Sr2LiUCu2S6 (C2) was studied in ML-r²SCAN, where its hole effective mass equals 3.2 m₀. Within ML-r²SCAN, RaTiN2 (P-3) is found to have a hole effective mass of 1.27 m₀. Ca2TiO4 (Pnma) was studied in ML-r²SCAN, where its hole effective mass equals 3.9 m₀. Within ML-r2SCAN+rVV10, K3CaGe8Cl21 (P1) is found to have a hole effective mass of 3.6 m₀.